Estimates from a network trained on simulations for real and hypothetical materials (not calculations).

[ML-HSE06] tetragonal nickel cobalt selenide (NiCo2Se4) (space group No. 119): estimated band gap Eg = 0.00 eV
[ML-r²SCAN with HSE06's shift] amorphous Hf–Y–Ga–O (28.8 at.% Hf, 3.8 at.% Y, 1.7 at.% Ga and 65.8 at.% O) (remark: a learned potential made the glass; this method failed a lab check): estimated Tauc gap = 5.44 eV
[ML-r²SCAN+rVV10 with HSE06 band edges] monoclinic Ag2CdSSe3Si (space group No. 8), Ir atom occupying a Si lattice site, in the growth that favours it most (remark: further charges may be stable): formation energy with the Fermi level at midgap = 2.44 eV
[ML-r2SCAN] amorphous Si69Sb24P7 oxide (remark: a learned potential made the glass): static dielectric constant = 5.56
[ML-r²SCAN+rVV10] tetragonal lithium barium rhenium oxide (LiBa2ReO6) (space group No. 87), (301) surface: ionization potential = 5.40 eV
[ML-r2SCAN] tetragonal As4Mg2SiSn (space group No. 82): static dielectric constant = 11.5
[ML-PBEsol] orthorhombic Ca7Cu3Hf28Ir36Zn4 (130) surface (space group No. 44): E_vac − EF = 3.81 eV
[ML-HSE06+SOC] In0.5Ga0.5As0.9375P0.0625/In0.125Ga0.875As0.625Sb0.375 interface on a (001) ZnTe substrate (remark: this method failed a lab check): CBO (In0.125Ga0.875As0.625Sb0.375 − In0.5Ga0.5As0.9375P0.0625) = 0.22 eV